double perovskite NbDySr2O6, lanthanum replacing dysprosium by ML-r2SCAN with HSE06 band edges (remark: further charges may be stable; 4f levels left out) -> E(−1/0) - E_VBM 4.85 eV
film of hexagonal GaN(11-20) on WSe2(0001) by ML-r2SCAN+rVV10 with HSE06 band edges -> valence band offset of GaN with respect to WSe2 -1.19 eV
AlIrTh (11-21) (P-62m, #189) by ML-r²SCAN -> γ_surf 1.44 J/m^2
Sc2Th3C (110) (P4_132, #213) by ML-r²SCAN -> work function 3.10 eV
Al2Ca5As6 (Pbam, #55) by ML-r²SCAN -> predicted energy gap 0.58 eV
OsCu5Ti6Sr6O22 (P-1, #2) by ML-HSE -> predicted energy gap 1.30 eV
Cu(110) on top of Cs2S3(110) by ML-r2SCAN+rVV10 with HSE06 band edges (remark: this method failed a lab check) -> n-type Schottky barrier height 1.39 eV
Al4ZnSnPd10 (R-3m), (21-31) surface by ML-RPBE -> OH adsorption energy (RPBE) -0.37 eV
lanthanum pyrosilicate (C2/c, #15), missing oxygen atom, growth conditions most conducive to defect formation by ML-r2SCAN with HSE06 band edges (remark: further charges may be stable) -> defect formation energy E^f for a mid-gap Fermi level 0.60 eV
CuBr2·4H2O (P21/c) by ML-r2SCAN+rVV10 -> electron effective mass 26.1 m_0
Ga2PtLa6 (P-62m, #189) by ML-r²SCAN -> free-carrier plasma frequency 2.19 eV
SnLa2O2Se3 (Pnma, #62) by ML-r²SCAN -> effective mass of holes 1.03 m_0
BaReF6 (P63/m) by ML-r²SCAN -> modulus of rigidity 21.5 GPa
Ga0.75In0.25Sb/Al0.9375Ga0.0625As0.5Sb0.5 heterostructure grown on GaAs(110) by ML-HSE06 + SOC (remark: this method failed a lab check) -> valence band offset of In0.25Ga0.75Sb with respect to Al0.9375Ga0.0625As0.5Sb0.5 1.06 eV
Be5Si4As2P8 (R32) by ML-r²SCAN (remark: without LO-TO splitting) -> highest optical phonon frequency at Γ 617 cm-1
MgMnAl2O6 (P4/ncc), (112) surface by ML-r2SCAN+U -> E_vac − E_VBM 6.76 eV